Surrogate-model predictions

| compound | theory | remark | ideal work of separation [J/m²] |
|---|---|---|---|
| R-3m MoB2(10-14) on P-421m BaTe3(101) | ML-r2SCAN+rVV10 | this method failed a lab check: work of separation | 1.48 |
| C49 ZrSi2(001)/tetragonal BaO2(001) junction | ML-r2SCAN+rVV10 | this method failed a lab check: work of separation | 1.37 |
| cubic LaS(100)/fcc Ac(100) junction | ML-r2SCAN+rVV10 | - | 1.39 |
| orthorhombic Co2Si(001)/tetragonal TaP(103) junction | ML-r2SCAN+rVV10 | - | 3.24 |
| Fm-3m Rb2Te(110) on R3m CsGeI3(11-20) | ML-r2SCAN+rVV10 | - | 0.52 |
| cubic YZn(100)/rhombohedral CsICl2(10-11) junction | ML-r2SCAN+rVV10 | this method failed a lab check: work of separation | 2.57 |
| AlB2-type ThNi2(0001)/hexagonal WC(10-10) junction | ML-r2SCAN+rVV10 | - | 4.53 |
| film of Pb(111) on KTaO3(110) | ML-r2SCAN+rVV10 | this method failed a lab check: a work of adhesion's change between two substrates | 0.44 |